Neural-network predictions for materials that may not exist

Crystal	Symmetry	System	Functional	Remark	Result
amorphous Al51Mg26Hf23 oxide	-	-	ML-r²SCAN with HSE06's shift	a learned potential made the glass; this method failed a lab check	estimated Tauc gap 5.74 eV
ZnGa₂O₄(001) with a Hf(0001) overlayer	-	-	ML-r²SCAN+rVV10 with HSE06 band edges	-	electron barrier 0.23 eV
BeSnP₂	I4̄2d, tetragonal	(101) facet	ML-r²SCAN+rVV10	-	surface energy 1.22 J/m²
Zn5Ga2Te8	I-4m2	(100) surface	ML-r²SCAN+rVV10	-	ionization potential 5.33 eV
Ca3Zr2Ga4	C2/m	-	ML-r²SCAN	-	plasma frequency 2.05 eV
Ti₂TaNb	Fm3̄m, cubic	-	ML-r²SCAN	-	plasma frequency 6.34 eV
Ir(Ti) alloy at 400 K	-	-	ML-r²SCAN	-	free energy of segregation to grain boundaries -0.24 eV
CuAsTe	Pbcn, orthorhombic	(111) facet	ML-r²SCAN	-	work function 4.86 eV
SrZn₆In₉Ni₂O₂₈	C2/m, monoclinic	-	ML-r²SCAN+U and HSE06	-	electronic permittivity 5.21
amorphous B37Si30Al17Mg16 oxide	-	-	ML-r²SCAN	a learned potential made the glass	static dielectric constant 5.14
CsHg2ScBr8	P-1	-	ML-r²SCAN+rVV10	-	hole mass 2.78 m_e
SrSn₃Pd₅Pt₇	C2/m, monoclinic	-	ML-r²SCAN	-	plasma frequency 3.37 eV
Ca₂GeN₂	P4₂/mbc, tetragonal	-	ML-r²SCAN	-	estimated band gap 0.00 eV
Na₂Ti₄O₉	P1̄, triclinic	-	ML-r²SCAN	-	electronic permittivity 4.16
CsTa14Ga14N35	P3	(10-10) surface	ML-RPBE	-	adsorption energy of O by RPBE -0.74 eV
CeK₂O₃	C2/m, monoclinic	-	ML-r²SCAN	-	estimated band gap 2.64 eV
1L PtTe₂/HfN(100) interface	-	-	ML-r²SCAN+rVV10	-	unrelaxed work of separation 1.59 J/m²
Ta₅Sb₄ on ZnS(001)	-	-	ML-r²SCAN	-	interface energy 0.90 J/m²
1L BiOI/RuO₂(110) interface	-	-	ML-r²SCAN+rVV10 with HSE06 band edges	this method failed a lab check	electron barrier 0.28 eV
Y₃Mg₂Zn₂	C2/m, monoclinic	-	ML-r²SCAN	-	formation energy -0.22 eV per atom
Ce₂MgNbZnH₁₂Ir₃	F4̄3m, cubic	-	ML-r²SCAN and r²SCAN+rVV10	-	electronic permittivity 9.9
C₁₀H₁₅N₃O₈	P1, triclinic	-	ML-r²SCAN+rVV10	-	mean electron effective mass 9.5 electron masses
BaRuFeC2	I-4m2	-	ML-r²SCAN	-	formation energy 0.00 eV per atom
Li₂Y₂AgS₉Br	P1̄, triclinic	-	ML-r²SCAN+rVV10	-	formation energy -1.18 eV per atom
Yb2CuOsO6	C2/m	neutral O vacancy, O-rich	ML-r²SCAN	-	formation energy 3.64 eV
Ba₆Ra₂Y₄Mn₃PbO₂₄	Fm3̄m, cubic	-	ML-HSE	-	estimated band gap 0.00 eV
β-Ga2O3/β-Al1.5Ga0.5O3 on β-Al0.75In0.25GaO3(−201)	-	-	an ML model of a dielectric-dependent hybrid + spin-orbit coupling	this method failed a lab check	hole barrier from the first layer into the second 0.37 eV
Na2Be2La(PO4)3	I4/mmm	-	ML-r²SCAN	-	electronic permittivity 2.75
MgTiO₃(0001) with a Cr(110) overlayer	-	-	ML-r²SCAN+rVV10	this method failed a lab check	work of separation 1.31 J/m²
Rb₂InSiS₄	P2/m, monoclinic	-	ML-r²SCAN	-	estimated band gap 1.06 eV
I-42d MgGeP2(001) on Fm-3m LiI(100)	-	-	ML-r²SCAN+rVV10	this method failed a lab check	work of separation 0.40 J/m²
YIn on GaSb(001)	-	-	ML-r²SCAN with HSE06 band edges	this method failed a lab check	electron barrier 0.11 eV